According to ML-r2SCAN+rVV10, GeLaS2 (No. 25) has a Debye temperature of 298 K.
At the ML-DFT-r2SCAN level, La7ZnCu8P2 (No. 10) shows a Debye temperature of 214 K.
At the ML-DFT-r2SCAN level, Ba2Ca3BAsN6 (P4/mmm) shows a Debye temperature of 374 K.
According to ML-DFT-r2SCAN, Co2InZn6 (No. 191) has a Debye temperature of 331 K.